Machine-learning estimates for possibly hypothetical materials (not first-principles results):

compound	symmetry	theory	result
Ni$_5$Ge	Cmmm, No. 65	ML-r²SCAN	elastic constant (C66) 123 GPa
Hf$_2$Sc$_2$InRuAu$_6$	P4mm, No. 99	ML-r²SCAN	estimated band gap with spin-orbit coupling 0.0 eV